These calculated values have been blurred a little, so none is exact

Q: What does approximate HSE06 give for the N_O substitutional defect paired with an empty O lattice site at nearest-neighbour distance in α-Al2O3?
A: The thermodynamic +3/+2 level above the valence band is 1.17 eV.

Task: estimate the approximate HSE06 result for Li at a site normally held by Al next to the Be_Al substitutional defect in w-AlN.
Answer: location of ε(-1/-2) above the valence band edge 1.82 eV

Task: estimate the approximate HSE06 result for interstitial N next to interstitial N in m-HfO2.
Answer: 0/-1 ionization level above the VBM 3.65 eV

Task: estimate the approximate HSE06 result for a complex of C on the Si sublattice and C substituting for Si at nearest-neighbour separation in quartz (SiO2) (space group P3221) (remark: the host may rearrange around C_Si–C_Si(-1); the host may rearrange around C_Si–C_Si(-2); some electrons of C_Si–C_Si(-2) may be the host's own).
Answer: thermodynamic -1/-2 level above the valence band 6.69 eV

Q: What does approximate HSE06 give for the first-neighbour pair formed by an interstitial F atom and a single Ti atom replacing Zr in monoclinic ZrO2 (space group P21/c) (remark: Ti_Zr–F_i(+1) can rearrange into a lower defect; Ti_Zr–F_i(+1) is lower with its parts further apart; the host may rearrange around Ti_Zr–F_i(+1); a lower state of Ti_Zr–F_i(+1) may be missing; the host may rearrange around Ti_Zr–F_i(0); Ti_Zr–F_i can rearrange into a lower defect)?
A: The +1/0 thermodynamic level (from VBM) is 0.14 eV.